Estimated by a model fitted to DFT

Q: What does ML-estimated HSE give for a C–Mg defect pair (Cᵢ–Mg_{Zr}) in monoclinic ZrO₂ (remark: shallow levels aren't counted)?
A: The transition level (4+/2+) below Ec is 4.8 eV.